Within ML-r2SCAN+rVV10, amorphous Sn59In31Si10 oxide (remark: a learned potential made the glass) is found to have a density of 6.28 g/cm^3. Ge8Sb44Se48 glass was studied in ML-r2SCAN+rVV10 (remark: a learned potential made the glass), where its density equals 5.30 g/cm^3. Ga0.67In0.33O1.5 glass was studied in ML-r2SCAN+rVV10 (remark: a learned potential made the glass), where its density equals 5.85 g/cm^3. Within ML-r2SCAN+rVV10, K0.75Si0.25O0.875 glass (remark: a learned potential made the glass) is found to have a density of 2.86 g/cm^3. Within ML-r2SCAN+rVV10, Ag18As28Ga19Se35 glass (remark: a learned potential made the glass) is found to have a density of 5.69 g/cm^3. Within ML-r2SCAN+rVV10, amorphous Hf59Mo21La20 oxide (remark: a learned potential made the glass) is found to have a density of 7.71 g/cm^3. Within ML-r2SCAN+rVV10, Se23Si31Te46 glass (remark: a learned potential made the glass) is found to have a density of 4.06 g/cm^3. Hf0.63Ta0.37O2.185 glass was studied in ML-r2SCAN+rVV10 (remark: a learned potential made the glass), where its density equals 8.87 g/cm^3. Within ML-r2SCAN+rVV10, Si0.81Zr0.12B0.07OxNy glass (N/(N+O) = 0.4) (remark: a learned potential made the glass) is found to have a density of 2.94 g/cm^3. S4Sb32Se64 glass was studied in ML-r2SCAN+rVV10 (remark: a learned potential made the glass), where its density equals 5.04 g/cm^3. Within ML-r2SCAN+rVV10, amorphous Si64Co31K5 oxide (remark: a learned potential made the glass) is found to have a density of 2.79 g/cm^3. In0.68Al0.15W0.09Si0.08O1.675 glass was studied in ML-r2SCAN+rVV10 (remark: a learned potential made the glass), where its density equals 6.14 g/cm^3. Hf0.71Si0.15Al0.14OxNy glass (N/(N+O) = 0.5) was studied in ML-r2SCAN+rVV10 (remark: a learned potential made the glass), where its density equals 8.37 g/cm^3. Within ML-r2SCAN+rVV10, In0.72Al0.16Ga0.12O1.5 glass (remark: a learned potential made the glass) is found to have a density of 6.21 g/cm^3. Within ML-r2SCAN+rVV10, Al0.71In0.29O1.5 glass (remark: a learned potential made the glass) is found to have a density of 4.37 g/cm^3. Sn0.54Zr0.33Si0.13O2 glass was studied in ML-r2SCAN+rVV10 (remark: a learned potential made the glass), where its density equals 5.64 g/cm^3. amorphous Fe73Se19B8 was studied in ML-DFT (r2SCAN) (remark: a learned potential made the glass), where its density equals 6.99 g/cm^3. glassy B22C4Ni67Ta7 was studied in ML-DFT (r2SCAN) (remark: a learned potential made the glass), where its density equals 9.30 g/cm^3. Si0.71Na0.21Ta0.08O1.725 glass was studied in ML-r2SCAN+rVV10 (remark: a learned potential made the glass), where its density equals 2.77 g/cm^3. Within ML-r2SCAN+rVV10, As23Ge10Te67 glass (remark: a learned potential made the glass) is found to have a density of 5.40 g/cm^3. Within ML-DFT (r2SCAN), glassy B28Fe11Y18Zr43 (remark: a learned potential made the glass) is found to have a density of 5.72 g/cm^3. Hf0.42La0.35Pb0.16Si0.07O1.665 glass was studied in ML-r2SCAN+rVV10 (remark: a learned potential made the glass), where its density equals 7.66 g/cm^3. Si0.51B0.2Mg0.17Al0.12O1.67 glass was studied in ML-r2SCAN+rVV10 (remark: a learned potential made the glass), where its density equals 2.38 g/cm^3. Within ML-r2SCAN+rVV10, Si0.55Al0.18B0.15Ca0.12O1.715 glass (remark: a learned potential made the glass) is found to have a density of 2.39 g/cm^3. Within ML-r2SCAN+rVV10, As8Sb16Se18Te58 glass (remark: a learned potential made the glass) is found to have a density of 5.57 g/cm^3. Within ML-r2SCAN+rVV10, amorphous Sn51Ga28B21 oxide (remark: a learned potential made the glass) is found to have a density of 5.58 g/cm^3. Within ML-r2SCAN+rVV10, Ga0.53W0.27Ta0.2O2.105 glass (remark: a learned potential made the glass) is found to have a density of 5.73 g/cm^3. Si0.41B0.39La0.2OxNy glass (N/(N+O) = 0.47) was studied in ML-r2SCAN+rVV10 (remark: a learned potential made the glass), where its density equals 3.53 g/cm^3. B0.62Al0.3Zr0.08OxNy glass (N/(N+O) = 0.35) was studied in ML-r2SCAN+rVV10 (remark: a learned potential made the glass), where its density equals 2.71 g/cm^3. Within ML-r2SCAN+rVV10, As12Se36W52 glass (remark: a learned potential made the glass) is found to have a density of 11.06 g/cm^3. Within ML-DFT (r2SCAN), glassy B19Bi5Mo5Ti71 (remark: a learned potential made the glass) is found to have a density of 5.36 g/cm^3. Within ML-r2SCAN+rVV10, amorphous Si58Co28Te14 oxide (remark: a learned potential made the glass) is found to have a density of 3.29 g/cm^3.